formula & space group & method & hole mass [m_e] \\
\hline
tetragonal K7Rb6GeF17 & I4/mmm & ML-DFT (r2SCAN) & 4.5 \\
triclinic Rb7TlCd3Sn2Br18 & P-1 & ML-r²SCAN+rVV10 & 1.00 \\
rhombohedral Rb2Mg(TeO3)2 & R-3m & ML-DFT (r2SCAN) & 6.4 \\
orthorhombic CaP6N12H4 & Fmm2 & ML-DFT (r2SCAN) & 3.7 \\
CoV3(AsO4)6 & P1 & ML-r²SCAN+U & 13.9 \\
monoclinic Mg2V4Ag3P5O26 & C2/c & ML-DFT (r2SCAN) & 12.8 \\
monoclinic KLiMn(CO3)(PO4) & P21 & ML-r²SCAN+U & 10.8 \\
rhombohedral SiGe6Se8 & R-3 & ML-r²SCAN+rVV10 & 1.03 \\